Machine-learning estimates (not first-principles results):

[ML-r2SCAN] La2MgNb18Ge2C15 [R-3m]: electron-phonon resistivity at 300 K = 81 μΩ cm
[ML-r2SCAN] MgZr3PdPt2Ga2 [Amm2]: plasma frequency = 3.41 eV
[ML-r2SCAN+rVV10] Ru(10-10)–ML GeS interface: work of separation without relaxation = 3.76 J m⁻²
[ML-r2SCAN+rVV10] calcium metavanadate [C2/m], at 300 K: monoisotopic lattice thermal conductivity = 4.3 W/(m K)
[ML-rev-vdW-DF2] (01-12) V3CdInTe2Mo surface [R3m]: surface energy per unit area = 0.99 J m⁻²
[ML-r2SCAN+rVV10] Tl2Re3Cl18 [P1]: predicted E_gap = 0.85 eV
[ML-r2SCAN with HSE06's shift] (HfO2)0.687(Al2O3)0.227(BaO)0.086 glass (remark: a learned potential made the glass; this method failed a lab check): predicted Tauc gap = 5.67 eV
[ML-r2SCAN+rVV10 with HSE06 band edges] Pm-3m SrZrO3(110) on P63/mmc YSF(0001): VBO (SrZrO3 − YSF) = -0.88 eV